compound & theory & remark & valence offset (film less substrate) [eV] \\
\hline
Li2S(110) (Fm-3m)/4H SiC(0001)A interface & ML-r²SCAN+rVV10 with HSE06 band edges & - & -1.15 \\
I4/mcm TlInSe2(211) on Fm-3m BaTe(100) & ML-r²SCAN+rVV10 with HSE06 band edges & - & 0.26 \\
GdTaO4(001) (P2/c)/BaS3(001) (P-42_1m) interface & ML-r²SCAN+rVV10 with HSE06 band edges & 4f levels left out & -2.16 \\
CaSnO3(10-14) (R-3)/CaF2(111) (Fm-3m) interface & ML-r²SCAN+rVV10 with HSE06 band edges & - & 2.20 \\
Fm-3m LiF(100) on Fm-3m RbH(100) & ML-r²SCAN+rVV10 with HSE06 band edges & - & -4.51 \\
KI(100) (Fm-3m)/Na2HgO2(001) (I4/mmm) interface & ML-r²SCAN+rVV10 with HSE06 band edges & - & -0.83 \\
GdScO3(001) (Pnma)/SrV2O6(101) (Pnma) interface, fit 2 & ML-r²SCAN+rVV10 with HSE06 band edges & 4f levels left out & 1.27 \\
Pca21 HfO2(110) on C2/m MnPS3(001) & ML-r²SCAN+rVV10 with HSE06 band edges & - & 0.05 \\
GaSe(0001) (P6_3/mmc)/ScAl3N4(010) (Cm) [wurtzite (11-20)] interface & ML-r²SCAN+rVV10 with HSE06 band edges & - & 0.61 \\
ScAlO3(001) (Pnma)/CrSi2(10-10) (P6_222) interface & ML-r²SCAN+rVV10 with HSE06 band edges & - & -4.03 \\
RbBr(110) (Fm-3m)/AlN(11-20) (P6_3mc) interface & ML-r²SCAN+rVV10 with HSE06 band edges & - & -0.80 \\
BaAgP(0001) (P6_3/mmc)/GaSe(0001) (P-6m2) interface & ML-r²SCAN+rVV10 with HSE06 band edges & - & 1.65 \\